Estimates, from a fitted model

Columns: ML-estimated heat of formation [eV per atom]; ML-estimated volume per atom [Å³ per atom]; ML-estimated elastic modulus [GPa]; ML-estimated H_V [GPa]
K₁.₈Pd₀.₂O: -1.2 22.0 40 1.7
GdCo0.85Ni0.15O2.968: -2.6 10.79 210 11
Ba3Ga4Ni2Pb3O17: -1.9 13.69 120 5.7
Nb₂NiF: -1.0 14.08 170 6.6
Sn₃O: -0.61 22.8 53 1.7
Nb₂Pt: -0.42 16.94 250 8
LiMgO2 (space group R-3m): -2.4 8.93 180 4.6
CaSn₂SeS₂: -1.1 25.0 64 1.2
Pb₃Sr₅: -0.60 37.8 41 1.3
HoNaCl₄: -2.4 26.6 25 0.68
LiBrO₃: -0.74 13.27 48 2.6
NaRb₂LaCl₆: -2.4 31.8 23 0.69
GeB7: 0.09 9.36 250 24
BiTeF (space group P6₃mc): -1.1 25.7 34 1.4
K₃Li₃Ho₄S₉: -2.0 23.2 66 2.1
CeGe₂O₆: -2.5 12.37 170 9
MgTm2NiO5 (space group Pnma): -3.1 11.20 220 9
CoAs₂.₂₂Sb₀.₇: -0.25 18.51 190 7.8
RbTlCl4: -1.3 31.8 13 0.40
Al₂GeO₅: -2.9 10.66 240 11
Na₄W₅H₄Se₂O₂₃ (space group C2): -1.8 12.89 53 3.0
Rh2SiGa: -0.77 13.16 210 8
Sr3In4O9: -2.4 14.52 130 6.8
NdClS: -2.5 23.5 80 2.0
VMo7 (space group P4/mmm): -0.07 15.25 310 3.2
AlSeCl: -1.4 26.4 23 1.2
Mn₃In₂(GeO₄)₃: -2.0 11.73 160 9
FeO₀.₇S₀.₆₃: -1.1 14.12 80 3.6
In₂Sn: -0.04 27.0 25 0.57
ScTa₄: 0.00 19.25 130 3.9
RbCuF₃ (rubidium copper trifluoride): -2.4 14.40 69 2.3
Si₃Pt₅: -0.64 15.01 190 7.9